Estimates, from a fitted model

For each compound: ML-estimated band gap E_g [eV]; ML-estimated Debye temperature [kelvins]
NaYCl4O12 is 7.1 280
Ba8Zn3Cu4Mo3O24 is 2.0 361
AlZnSbSe is 1.8 275
Sr0.09TePb0.91 is 0.43 169
Sr4ErAgSe6 is 2.4 230
K2Tc0.98Mo0.02F6 is 3.2 276
cubic PbTe0.44O0.11Se0.35S0.1 (Fm-3m) is 0.41 167
Ba2RbS3 is 3.1 207
Bi2TeBr4 is 1.5 126
K2TiAg2O4 is 2.9 247
Ba2PI is 1.9 171
Cs3N is 1.0 86.5
Cs2Cd0.6Hg2.4I8 is 2.5 91.2
rhombohedral TiBaW0.028O2.99N0.01 (R-3) is 3.1 417
K3Si3AgS8 is 3.2 227
Sb0.94Ta0.06Se2 is 1.1 168
AsGeIr0.1Pt0.9 is 0.62 307
Ca9GaTe13 is 1.0 196
Sb4Te3O3 is 0.68 188
KLaTi0.96Ge0.04O4 is 4.1 445
Tl2BiP1.4As0.6S7 is 1.8 173
Sn3Ag2Si2O8 is 2.9 277
AlCl1.8I1.2 is 5.0 120
PdIn2Se3I is 1.5 155